Q: What does ML-r²SCAN+rVV10 give for cubic HoTl(100) on a rhombohedral Ni3Se2(10-11) substrate?
A: The Φ(film) − Φ(substrate) is -1.3 eV.

Task: estimate the ML-r²SCAN+rVV10 result for tetragonal Ta2B(101) on a rhombohedral PdCoO2(01-15) substrate.
Answer: Φ(film) − Φ(substrate) -1.1 eV

Task: estimate the ML-r²SCAN+rVV10 result for monoclinic Sr2Ru3O10(10-1) on a rhombohedral Bi(0001) substrate.
Answer: Φ(film) − Φ(substrate) 1.3 eV

Q: What does ML-r²SCAN+rVV10 give for hexagonal YCo5(11-21) on a trigonal PtSe2(0001) substrate?
A: The Φ(film) − Φ(substrate) is -0.9 eV.

Task: estimate the ML-r²SCAN+rVV10 result for P213 PtAl(100) on Fm-3m VN(100).
Answer: Φ(film) − Φ(substrate) 0.8 eV

Task: estimate the ML-r²SCAN+rVV10 result for monoclinic Sr2Ru3O10(110) on a tetragonal In(101) substrate.
Answer: Φ(film) − Φ(substrate) 1.5 eV

Q: What does ML-r²SCAN+rVV10 give for R-3m Sb(0001) on P6422 TaSi2(10-11)?
A: The Φ(film) − Φ(substrate) is -0.4 eV.

Task: estimate the ML-r²SCAN+rVV10 result for cubic Al(100) on a tetragonal Ti5Si4(001) substrate.
Answer: Φ(film) − Φ(substrate) 0.5 eV

Q: What does ML-r²SCAN+rVV10 give for tetragonal Hf2Ge(101) on a tetragonal CuAl2(110) substrate?
A: The Φ(film) − Φ(substrate) is -1.0 eV.

Q: What does ML-r²SCAN+rVV10 give for tetragonal Ta2Ni(211) on a hexagonal YGa2(0001) substrate?
A: The Φ(film) − Φ(substrate) is 0.1 eV.

Task: estimate the ML-r²SCAN+rVV10 result for R-3m PtCoO2(0001) on P21/m Pt6Si5(001).
Answer: Φ(film) − Φ(substrate) 0.0 eV

Task: estimate the ML-r²SCAN+rVV10 result for cubic YH2(111) on a cubic ScAs(100) substrate.
Answer: Φ(film) − Φ(substrate) -1.4 eV

Task: estimate the ML-r²SCAN+rVV10 result for tetragonal Ta4N5(001) on a hexagonal LaZn5(10-10) substrate.
Answer: Φ(film) − Φ(substrate) -1.1 eV

Q: What does ML-r²SCAN+rVV10 give for hexagonal Ti2AlC(0001) on a tetragonal CuAu(001) substrate?
A: The Φ(film) − Φ(substrate) is 0.3 eV.

Q: What does ML-r²SCAN+rVV10 give for hexagonal Hf5Ge3(0001) on a tetragonal La2BiO2(103) substrate, lattice match 4?
A: The Φ(film) − Φ(substrate) is -0.3 eV.

Q: What does ML-r²SCAN+rVV10 give for cubic MgCu2(100) on an orthorhombic NiSi(001) substrate, lattice match 3?
A: The Φ(film) − Φ(substrate) is -0.4 eV.

Task: estimate the ML-r²SCAN+rVV10 result for hexagonal Zr(10-11) on an orthorhombic NiGe(001) substrate.
Answer: Φ(film) − Φ(substrate) -0.7 eV

Task: estimate the ML-r²SCAN+rVV10 result for orthorhombic Co2Si(001) on an orthorhombic CrB4(101) substrate.
Answer: Φ(film) − Φ(substrate) -0.6 eV

Q: What does ML-r²SCAN+rVV10 give for P63/mmc Hf(0001) on P6/mmm AlB2(0001), fit 2?
A: The Φ(film) − Φ(substrate) is -1.5 eV.

Q: What does ML-r²SCAN+rVV10 give for P63/mmc Be(0001) on Pm-3m ScPt(110)?
A: The Φ(film) − Φ(substrate) is 1.8 eV.

Task: estimate the ML-r²SCAN+rVV10 result for orthorhombic Pd3S(001) on a cubic Al(100) substrate.
Answer: Φ(film) − Φ(substrate) 0.4 eV

Task: estimate the ML-r²SCAN+rVV10 result for orthorhombic Cu3Sn(021) on a hexagonal Ti3Al(0001) substrate.
Answer: Φ(film) − Φ(substrate) 0.2 eV

Task: estimate the ML-r²SCAN+rVV10 result for cubic Ir(100) on a cubic HfRu(100) substrate.
Answer: Φ(film) − Φ(substrate) 1.6 eV

Q: What does ML-r²SCAN+rVV10 give for monoclinic TiO(201) on a hexagonal MoC(10-10) substrate?
A: The Φ(film) − Φ(substrate) is -2.5 eV.